Predictions of a model fitted to DFT for real and hypothetical materials (not first-principles results)

OsHg$_3$Zn$_4$Sn$_8$Sb$_{16}$ (I$\bar{4}$, No. 82) by ML-r²SCAN+rVV10 → shear modulus G 22.1 GPa
Dy$_2$CoS (Cmcm, No. 63) by ML-r²SCAN → shear modulus G 47.1 GPa